Estimates, from a fitted model

# ML-estimated volume per atom [Å³/atom]; ML-estimated shear modulus [GPa]; ML-estimated enthalpy of formation [eV/atom]; ML-estimated room-temperature thermal conductivity [W/mK]
MgC4IO4 = 19.27 9.4 -1.00 3.49
Sr2LaNbCu2O8 = 12.87 73 -2.66 2.43
Ho4RhCd = 25.5 28.0 -0.51 1.13
Fe17Ni3N3 = 11.18 59 -0.04 11.8
Yb2Fe15O9 = 11.42 57 -1.19 2.69
Cs2Ni3Te4W3O24 = 14.08 47.2 -1.64 2.50
KHSr4O4F2 = 16.38 32.5 -2.98 1.87
BaHgP2S7 = 24.5 13.6 -0.79 0.66
LiLa2HO3 = 12.63 58 -2.84 2.53
CaPr2Si2O7F2 = 12.95 56 -3.68 1.72
NaPH6C3O7 = 9.95 11.3 -1.18 1.75
C7Li3BNO5 = 11.55 16.4 -0.98 2.64
Pb4BRh6 = 17.18 48.1 -0.19 16.2
ErFe4Au = 15.13 57 -0.21 10.4
Na3TmFe4O12 (Pn-3) = 10.43 70 -1.87 3.58
CsSrAs = 38.4 9.2 -0.95 0.80
TbTl7V3 = 22.0 34.3 0.03 6.5
CsCa3Dy2Br6Cl7 = 32.6 8.8 -2.46 0.72
SbCl2 = 28.8 8.7 -0.79 1.11
tetragonal Ba2ErNbO6 (I4/m) = 14.88 79 -3.44 2.76
ScSeI = 30.4 16.1 -1.70 2.75
Sr2TiRuO6 = 11.96 74 -2.75 5.8
V0.11Nb1.89SC = 13.68 101 -0.91 19.2
Ba6Si6O19 = 16.05 34.6 -3.38 2.18
RbCoH3C3O6 = 13.03 13.6 -1.14 1.68
Zn2H8FeC4N2O3 = 10.33 13.4 -0.53 1.88
SmCoPF = 15.19 57 -2.21 5.6
Li2Sn3Sb4O12 = 14.52 29.4 -1.75 2.05
FeSe2O7 = 13.80 25.2 -1.00 3.61
Sr2OsHO6 = 12.85 28.9 -2.06 1.80
Na2ZnSiNiO5 = 12.20 36.5 -2.20 2.84
RbIn4 (I4/mmm) = 30.9 13.5 -0.21 28.2